According to ML-r²SCAN, Mg4BeZnO6 (C2/m) has an average longitudinal optical (LO) phonon energy of 83 meV.
According to ML-r²SCAN, Ca2Nb2O7 (Cmc2_1) has an average longitudinal optical (LO) phonon energy of 71 meV.
At the ML-r²SCAN level, PbIn2S4 (Cccm) shows an average longitudinal optical (LO) phonon energy of 20 meV.
According to ML-r²SCAN, YEr2ScN4 (Pm) has an average longitudinal optical (LO) phonon energy of 67 meV.
At the ML-r²SCAN level, Ra3LiSi3P11 (P2_1/c) shows an average longitudinal optical (LO) phonon energy of 17 meV.
At the ML-r²SCAN level, Cd2SeO5 (C2/c) shows an average longitudinal optical (LO) phonon energy of 50 meV.
At the ML-r²SCAN level, Bi2SnS5 (Pnma) shows an average longitudinal optical (LO) phonon energy of 26 meV.
According to ML-r²SCAN+rVV10 and r²SCAN, Tl4Ge8S3 (P-3m1) has an average longitudinal optical (LO) phonon energy of 16 meV.
According to ML-r²SCAN, Sc17Ir6AsO36 (P1) has an average longitudinal optical (LO) phonon energy of 68 meV.
At the ML-r²SCAN level, PbAl2S4 (Cccm) shows an average longitudinal optical (LO) phonon energy of 19 meV.
At the ML-r²SCAN level, Rb3MnMoO8 (R3m) shows an average longitudinal optical (LO) phonon energy of 25 meV.
According to ML-r²SCAN, HgCd2SeS2 (I-4m2) has an average longitudinal optical (LO) phonon energy of 24 meV.